film of Nd0.6Zr0.4O1.46N0.16 on InP by ML-r2SCAN with hybrid band edges (remark: a learned potential made the glass; this method failed a lab check; 4f levels left out) -> conduction band offset (Nd0.6Zr0.4O1.46N0.16 relative to InP) 2.25 eV